Estimates, from a fitted model

Columns: ML-estimated total thermal conductivity [W/m·K]; ML-estimated highest phonon frequency [meV]; ML-estimated polycrystalline bulk modulus [GPa]; ML-estimated volume per atom [Å³]
AgSn<sub>2</sub>Ti<sub>5</sub> is 3.1 35.9 114 18.38
MgSiP<sub>2</sub>Eu<sub>0.016</sub>Gd<sub>0.004</sub>O<sub>0.03</sub> [#33] is 10 64.1 77 20.8
BrMn is 2.4 26.8 23.1 24.3
Na2S3Si is 1.6 73.5 27.9 22.7
CaBi2O2F4 is 1.1 78.7 55 14.75
SbZnZr is 17 29.9 90 20.4
Si<sub>2</sub>Te<sub>6</sub>Zn<sub>3</sub> is 2.1 54.7 31.6 29.1
BiSF0.49I0.51 is 0.74 43.8 30.3 25.5
AgGe<sub>2</sub>O<sub>6</sub>Y [#221] is 2.3 108 111 13.57
Ag<sub>3</sub>Ni<sub>2</sub>O<sub>6</sub>Sb is 2.8 82.2 132 12.27
BaGa<sub>2</sub>S<sub>6</sub>Sn is 0.9 50.0 38.1 24.4
Ga<sub>7</sub>Se [#227] is 15 30.5 54 20.9
Sr<sub>2.958</sub>Zn<sub>0.0002</sub>Mn<sub>0.0029</sub>Fe<sub>0.099</sub>Al<sub>1.94</sub>Si<sub>3</sub>O<sub>12</sub> is 4.8 125 147 11.62
Hf<sub>0.75</sub>Zr<sub>0.25</sub>CoSb is 10 31.4 140 18.35
Cu<sub>3</sub>P<sub>7</sub>Si is 3.9 66.3 92 16.96
NdZr6N9 [Cmcm] is 3.8 92.7 199 12.66